Neural-network predictions for real and hypothetical materials (not simulated directly):

With ML-r2SCAN, we obtain for La2Zr2AuC3 in P63/mmc a shear modulus μ of 51 GPa.

Calculations on Al$_{3}$CuGe$_{2}$Y$_{3}$ in P$\bar{6}$2m, no. 189 with ML-r2SCAN yield a shear modulus μ of 57 GPa.

Calculations on PtY$_{2}$ in Pnma, no. 62 with ML-r2SCAN yield a shear modulus μ of 22 GPa.

With ML-r²SCAN+rVV10, we obtain for C$_{6}$H$_{9}$GdO$_{9}$ in P2$_{1}$, no. 4 a shear modulus μ of 17 GPa.

With ML-r2SCAN, we obtain for AuMn$_{3}$Zr$_{2}$ in P4/mmm, no. 123 a shear modulus μ of 47 GPa.

With ML-r2SCAN, we obtain for CaHg$_{3}$O$_{6}$Sr$_{2}$ in C2/m, no. 12 a shear modulus μ of 17 GPa.

With ML-r2SCAN, we obtain for Al$_{3}$Rh$_{4}$Y in R$\bar{3}$m, no. 166 a shear modulus μ of 77 GPa.

Calculations on NiPd$_{7}$Te$_{5}$ in I4/mmm, no. 139 with ML-r²SCAN+rVV10 yield a shear modulus μ of 29 GPa.